Output of a DFT surrogate for possibly hypothetical materials.

According to ML-HSE06 + SOC, the junction between indium arsenide and AlAsSb (37.5% Sb) on GaAs(001) (remark: this method failed a lab check) has a conduction band offset (AlAs₀.₆₂₅Sb₀.₃₇₅ relative to InAs) of 0.71 eV.
According to ML-r2SCAN, a-ZrO₂ covered by crystalline MoTc (remark: a learned potential made the glass) has a W_sep (unrelaxed) of 2.74 J m-2.
At the ML-r2SCAN level, Pt2In5Ga2 (P-1) shows a formation energy from the elements of -0.34 eV/atom.
According to ML-r2SCAN, amorphous B42Si36K22 oxide (remark: a learned potential made the glass) has an ε(0) of 4.96.
At the ML-r2SCAN level, rhombohedral YB₂C (#166) shows a free-carrier plasma frequency of 4.20 eV.
According to ML-r²SCAN with HSE06's shift, a-NbLaMgHfON (13.3 at.% Nb, 12.3 at.% La, 6.5 at.% Mg, 4 at.% Hf, 59.5 at.% O and 4.5 at.% N) (remark: a learned potential made the glass; this method failed a lab check) has an estimated Tauc gap of 4.12 eV.
According to ML-r²SCAN with hybrid band edges, amorphous Ta0.7Er0.3O2.2 on 4H-SiC (remark: a learned potential made the glass; this method failed a lab check; 4f levels left out) has a conduction band offset (Ta₀.₇Er₀.₃O₂.₂ minus 4H-SiC) of 0.33 eV.
According to ML-r²SCAN+rVV10, Ag2IrS9F3 (P-1) has a bulk modulus of 27.8 GPa.
According to ML-r2SCAN, the a-SiO₂/a-HfO₂ heterostructure with a ternary oxide interlayer of 50 cation% Dy and 50 cation% Tl (remark: a learned potential made the glass; this method failed a lab check; the HfO2 is largely crystalline) has a Vth change of -0.795 V.
According to ML-r²SCAN+rVV10, melt-quenched amorphous SnO₂-MgO-Al₂O₃-In₂O₃ (22.4 mol% MgO, 8.8 mol% Al₂O₃ and 8.8 mol% In₂O₃, balance SnO₂) (remark: a learned potential made the glass) has a mass per unit volume of 5.76 g/cc.
At the ML-r2SCAN level, the (001) surface of CaCeAgSeS2 (Pnma) shows an ionization potential (IP) of 3.62 eV.
According to ML-r2SCAN, the rhombohedral WB₆O₁₂ (02-21) surface (#148) has an ionization potential (IP) of 7.97 eV.
At the ML-r²SCAN+rVV10 with HSE06 band edges level, the cobalt disilicide (111)/ML antimony telluride junction (remark: this method failed a lab check) shows an electron Schottky barrier of -0.03 eV.
According to ML-BEEF-vdW, on RPBE's structures, the cubic Pd₃AgS₄ (100) surface (#223) has a BEEF-vdW adsorption energy of OOH of 3.96 eV.
According to ML-r2SCAN, hexagonal Mo₃Ge₂ (#194) has a free-carrier plasma frequency of 3.81 eV.
At the ML-r2SCAN level, the (130) surface of Ti3MoN4 (Cmmm) shows an E_vac − E_F of 2.91 eV.
According to ML-r2SCAN, rhombohedral Pa₃RbO₈ (#166) has a conduction-band effective mass of 8.6 mₑ.
At the ML-r2SCAN level, amorphous Zr23Se63Te14 (remark: a learned potential made the glass) shows an ε(0) of 19.6.
At the ML-r2SCAN level, the monoclinic MnLaSrSbO₆ (111) surface (#7) shows a surface energy σ of 1.12 J m-2.
According to ML-DD-r²SCANH with spin-orbit coupling, rhombohedral InCdAsS (#160) has an estimated energy band gap of 0.93 eV.
At the ML-r²SCAN+U level, CdNiO2 (Fd-3m) (remark: without LO-TO splitting) shows a highest Γ-point phonon frequency of 485 cm-1.
At the ML-r²SCAN+rVV10 level, a titanium aluminide (101)/vanadium nitride (110) (rock salt type) stack (remark: this method failed a lab check) shows an interface separation energy of 3.95 J m-2.
At the ML-r²SCAN with HSE06 band edges level, NbIr3 on α-Ga2O3(0001) (remark: this method failed a lab check) shows an electron Schottky barrier of 0.96 eV.
According to ML-r²SCAN+rVV10, BaCuTaSe4 (P21/m) has a bulk modulus of 26.9 GPa.
At the ML-r²SCAN+U and HSE06 level, Eu2MgHfO6 (P21/c) shows a static relative permittivity of 20.0.
At the ML-r²SCAN+rVV10 with HSE06 band edges level, the rhodium(100)/ML antimony telluride junction (remark: this method failed a lab check) shows an electron Schottky barrier of -0.12 eV.
At the ML-HSE06 level, Cs3InS3 (C2/m) shows an estimated energy band gap of 3.47 eV.
At the ML-HSE06 level, MgGa2SiP4 (P-3c1) shows an estimated energy band gap of 1.32 eV.
According to ML-r²SCAN+rVV10 with HSE06 band edges, the palladium(111)/ML zirconium trisulfide junction (remark: this method failed a lab check) has an electron Schottky barrier of 0.43 eV.
At the ML-r²SCAN+rVV10 level, the tetragonal GaCo₂Sc₃ (103) surface (#123) shows an E_vac − E_F of 3.92 eV.
According to ML-r²SCAN with HSE06 band edges, ScCu on top of InAlAs₂(001) (remark: this method failed a lab check) has an electron Schottky barrier of 0.26 eV.
According to ML-r²SCAN+rVV10 with HSE06 band edges, the Mg_{Cu} defect in orthorhombic CuYCaTeSe₂ (#63) (remark: further charges may be stable) has an ε(+1/0) − E_v of 1.39 eV.